Estimated by a model fitted to DFT

* R-3m Bi(0001) on P63/mmc Zr3Al3C5(0001): ML-r²SCAN+rVV10 work of separation (WoS) 1.12 J m-2
* rhombohedral PdCoO$_{2}$(01$\bar{1}$2) covered by cubic YPo(100): ML-r²SCAN+rVV10 work of separation (WoS) 2.29 J m-2
* CrSi2-type NbGe$_{2}$(10$\bar{1}$0) covered by body-centered cubic Nb(100): ML-r²SCAN+rVV10 work of separation (WoS) 4.13 J m-2
* orthorhombic ScSi(010) covered by hexagonal Hf$_{5}$Ge$_{3}$(10$\bar{1}$0): ML-r²SCAN+rVV10 work of separation (WoS) 2.89 J m-2
* L12 VRh$_{3}$(111) covered by hexagonal Hf(0001): ML-r²SCAN+rVV10 work of separation (WoS) 5.31 J m-2
* cubic TiN(100) covered by Cu3Au-type HfIr$_{3}$(100): ML-r²SCAN+rVV10 work of separation (WoS) 3.25 J m-2
* P21/c MoO2(010) on Fm-3m DyH2(111): ML-r²SCAN+rVV10 work of separation (WoS) 2.75 J m-2
* Ga(010) on O-ended PtCoO2(0001) (delafossite structure): ML-r²SCAN+rVV10 (remark: this method has passed no lab check, and failed one on pairs that react) interfacial cleavage energy 3.14 J m-2
* Fm-3m Fe3Si(100) on P-4m2 AlInAs2(100) [zincblende (110)]: ML-r²SCAN+rVV10 (remark: this method failed a lab check: work of separation) work of separation (WoS) 2.4 J m-2
* rhombohedral Bi(01$\bar{1}$2) covered by cubic ZrMo$_{2}$(110): ML-r²SCAN+rVV10 work of separation (WoS) 2.98 J m-2
* Cmcm Zr3AlN(001) on F-43m AlP(111)B: ML-r²SCAN+rVV10 (remark: this method failed a lab check: work of separation) work of separation (WoS) 2.4 J m-2
* orthorhombic SnS(100) covered by trigonal SrMg$_{2}$N$_{2}$(0001): ML-r²SCAN+rVV10 work of separation (WoS) 0.54 J m-2